{"formula": "ZrRb2O3", "sg": "R-3m", "xc": "ML-r²SCAN+U", "predicted energy band gap [eV]": 4.06}
{"formula": "PMoSi2N5", "sg": "P-6m2", "xc": "ML-r2SCAN", "predicted energy band gap [eV]": 1.10}
{"formula": "InGa3N4", "sg": "P21", "xc": "ML-r2SCAN", "predicted energy band gap [eV]": 1.54}
{"formula": "ZnIrMn", "sg": "I4mm", "xc": "ML-r2SCAN", "predicted energy band gap [eV]": 0.00}